Machine-learning estimates, not calculations

Pnnm FeSe2(010) on Fm-3m PbTe(100)
functional: estimated r²SCAN+rVV10
work of separation: 0.47 J/m²

Pm-3m CoAl(110) on Pnma LaAsTe(001)
functional: estimated r²SCAN+rVV10
remark: this method failed a lab check: work of separation
work of separation: 1.61 J/m²

tetragonal Ca2ZnN2(001) on a rhombohedral LiCoO2(10-14) substrate
functional: estimated r²SCAN+rVV10
work of separation: 1.04 J/m²

cubic CdTe(110) on a tetragonal YVO4(100) substrate
functional: estimated r²SCAN+rVV10
work of separation: 0.53 J/m²

cubic VN(100) on a cubic CsAu(100) substrate
functional: estimated r²SCAN+rVV10
remark: this method failed a lab check: work of separation
work of separation: 0.68 J/m²

hexagonal Zr5Si3(10-10) on a cubic YZn(110) substrate
functional: estimated r²SCAN+rVV10
work of separation: 2.75 J/m²

orthorhombic PtSi(101) on a cubic CsPbCl3(110) substrate
functional: estimated r²SCAN+rVV10
remark: this method failed a lab check: work of separation
work of separation: 0.66 J/m²

Sb(0001) on Ta-ended TaN(10−11) (tungsten carbide structure)
functional: estimated r²SCAN+rVV10
remark: this method has passed no lab check, and failed one on pairs that react
work of separation: 2.56 J/m²

hexagonal ScTe(10-13) on a rhombohedral InSe(0001) substrate
functional: estimated r²SCAN+rVV10
remark: this method failed a lab check: work of separation
work of separation: 1.2 J/m²

cubic LiF(100) on a monoclinic SrBi2O4(100) substrate
functional: estimated r²SCAN+rVV10
work of separation: 0.28 J/m²

SnSe(010) (Cmcm) on a tetragonal ThSiO4(110) substrate
functional: estimated r²SCAN+rVV10
work of separation: 0.42 J/m²

monoclinic ZnWO4(010) on a cubic CsHgF3(110) substrate
functional: estimated r²SCAN+rVV10
work of separation: 0.57 J/m²

cubic Nb3Au(100) on a cubic Ta3Al2C(100) substrate
functional: estimated r²SCAN+rVV10
work of separation: 4.89 J/m²

Pm-3n W(110) on P-3m1 SiTe2(10-10)
functional: estimated r²SCAN+rVV10
work of separation: 3.24 J/m²

hexagonal Nb2GaC(0001) on a cubic NaF(100) substrate
functional: estimated r²SCAN+rVV10
remark: this method failed a lab check: work of separation
work of separation: 0.38 J/m²

Fd-3m Co3O4(100) on Ibam SiSe2(110)
functional: estimated r²SCAN+rVV10
work of separation: 0.68 J/m²

tetragonal TaRu(110) on a tetragonal TiAl(110) substrate
functional: estimated r²SCAN+rVV10
work of separation: 3.99 J/m²

hexagonal Pd2Ge(11-21) on a hexagonal Zr2InN(0001) substrate
functional: estimated r²SCAN+rVV10
work of separation: 3.95 J/m²

Im-3m W(111) on R3m NiS(11-20)
functional: estimated r²SCAN+rVV10
work of separation: 3.84 J/m²

monoclinic Ta2Se3(10-1) on a HfO2(100) (Pca21) substrate
functional: estimated r²SCAN+rVV10
remark: this method failed a lab check: work of separation
work of separation: 0.37 J/m²

cubic V3Ge(100) on a cubic CaS(100) substrate
functional: estimated r²SCAN+rVV10
remark: this method failed a lab check: work of separation
work of separation: 1.19 J/m²

P-3m1 Ta2C(0001) on Fd-3m LaMg2(111)
functional: estimated r²SCAN+rVV10
work of separation: 3.22 J/m²

trigonal MgCl2(0001) on a rhombohedral YI3(0001) substrate
functional: estimated r²SCAN+rVV10
work of separation: 0.16 J/m²

orthorhombic LaInO3(110) on a hexagonal MoSe2(0001) substrate
functional: estimated r²SCAN+rVV10
work of separation: 0.36 J/m²

R-3m KHoS2(10-14) on Pbcn CaB2O4(001)
functional: estimated r²SCAN+rVV10
work of separation: 0.49 J/m²

P-3m1 Ag2F(01-11) on P63/mmc Os(10-11)
functional: estimated r²SCAN+rVV10
work of separation: 2.5 J/m²

Fm-3m Cu(110) on C2221 Y3TaO7(010)
functional: estimated r²SCAN+rVV10
remark: this method failed a lab check: work of separation
work of separation: 1.14 J/m²

cubic LaMg(100) on a rhombohedral Sb(01-15) substrate
functional: estimated r²SCAN+rVV10
work of separation: 2.33 J/m²

cubic InTe(110) on a tetragonal GeO2(110) substrate
functional: estimated r²SCAN+rVV10
remark: this method failed a lab check: work of separation
work of separation: 0.96 J/m²

Fdd2 Y3Ge5(011) on Amm2 BaTiO3(100)
functional: estimated r²SCAN+rVV10
remark: this method failed a lab check: work of separation
work of separation: 1.95 J/m²

hexagonal Re(0001) on a tetragonal MoSi2(101) substrate
functional: estimated r²SCAN+rVV10
work of separation: 4.59 J/m²

cubic SrTl(111) on a rhombohedral Y2C(0001) substrate
functional: estimated r²SCAN+rVV10
work of separation: 1.72 J/m²